ML estimates for possibly hypothetical materials (not simulated directly).

RbAg₄Cl₅ (R3̄, No. 148) by ML-r²SCAN+rVV10 -> electron effective mass m* 0.4 m_e